Estimates from a network trained on simulations for real and hypothetical materials:

Crystal  Space group  Theory  Energy difference from the first conduction band to the next with the same spin [eV]
Fe7Mo3O15  Fmmm  ML-r2SCAN+U  0.02